Task: estimate the ML-r²SCAN result for the amorphous SiO2/HfO2 interface modified by an oxide layer of 75 at.% Ga and 25 at.% Tb on a cation basis (remark: a learned potential made the glass; this method failed a lab check; the HfO2 is largely crystalline).
Answer: threshold shift -0.048 V

Q: What does ML-r²SCAN give for monoclinic PbAg5Ga4Al11Mg17 in Cm?
A: The plasma frequency is 4.14 eV.

Q: What does ML-r2SCAN+rVV10 give for the (101) surface of Cu2MoS4 in I-42m?
A: The surface energy is 0.41 J/m².

Q: What does ML-r²SCAN give for amorphous Si63Ta37 oxide (remark: a learned potential made the glass)?
A: The formation energy is -2.93 eV/atom.

Task: estimate the ML-HSE06 + spin-orbit coupling result for the interface of Si0.96875Ge0.03125 with Si0.3125Ge0.6875, pseudomorphic on Si0.28125Ge0.71875(001) (remark: this method failed a lab check).
Answer: electron barrier from the first layer into the second 0.61 eV

Task: estimate the ML-r2SCAN+rVV10 result for tetragonal AlCuV in P4/nmm.
Answer: shear modulus 80 GPa

Task: estimate the ML-HSE06 + spin-orbit coupling result for the interface of In0.8125Al0.1875As with InAs0.1875P0.8125, pseudomorphic on GaAs(001) (remark: this method failed a lab check).
Answer: electron barrier from the first layer into the second 0.10 eV

Task: estimate the ML-r2SCAN+D4 result for a (100)-oriented surface of orthorhombic CdBaGeS4 in Fdd2.
Answer: ionization potential 5.96 eV

Q: What does ML-r²SCAN give for the (102) surface of Ba8Hf3Sb4O24 in I4/mmm?
A: The surface energy is 1.33 J/m².

Task: estimate the ML-r²SCAN result for a neutral Hg vacancy defect in hexagonal SnHgNd in P63mc (mercury chemical potential at its upper limit).
Answer: defect formation energy 0.67 eV

Task: estimate the ML-HSE result for a (110)-oriented surface of orthorhombic BiIn3Na2Se3S2 in Pmn21 (from the bulk band edges).
Answer: ionization potential 5.09 eV

Task: estimate the ML-r2SCAN+U result for a (11-2)-oriented surface of monoclinic FeAgGe2O6 in C2/c (from the bulk band edges).
Answer: ionization potential 6.89 eV

Task: estimate the ML-r2SCAN+rVV10 with HSE06 band edges result for the vanadium(110)–aluminum phosphate (10−12) (berlinite type) interface.
Answer: electron barrier 2.77 eV

Q: What does ML-r²SCAN give for melt-quenched amorphous Fe-B-Pt (15 at.% B and 13 at.% Pt, balance Fe) (remark: a learned potential made the glass; the modulus is about 15% above a fully relaxed glass's)?
A: The Young's modulus is 147 GPa.

Q: What does ML-r²SCAN give for the tantalum/α-Ga2O3(11-20) interface?
A: The interface energy is -3.19 J/m².

Task: estimate the ML-r²SCAN result for cubic NP in F-43m.
Answer: static permittivity 8.0

Task: estimate the ML-r²SCAN result for the TiIr/aluminum nitride (10-10) interface.
Answer: interface energy 1.79 J/m²

Q: What does ML-r2SCAN+rVV10 give for the Bi2Te2S bilayer (remark: this method failed a lab check)?
A: The work of separation is 0.289 J/m².

Task: estimate the ML-r²SCAN result for a (001)-oriented surface of rhombohedral Ga5Ge2Bi in R-3m.
Answer: surface energy 0.39 J/m²

Q: What does ML-r²SCAN give for a Cd3Bi/amorphous silica stack (remark: a learned potential made the glass; this method failed a lab check)?
A: The effective work function is 3.95 eV.

Q: What does ML-r2SCAN+rVV10 give for P-3m1 MgAl2C2(10-11)/P42/mnm magnesium fluoride (100) (remark: this method failed a lab check)?
A: The work of separation is 0.63 J/m².

Q: What does ML-r²SCAN give for a neutral Si vacancy defect in tetragonal CeSi2C2 in P4/mbm (silicon chemical potential at its upper limit)?
A: The defect formation energy is 2.18 eV.

Q: What does ML-r²SCAN give for Sr4GeO6 in R-3c?
A: The energy of formation is -2.74 eV per atom.

Task: estimate the ML-r²SCAN result for the (100) surface of Mo3Pt in Pm-3n.
Answer: surface energy 2.86 J/m²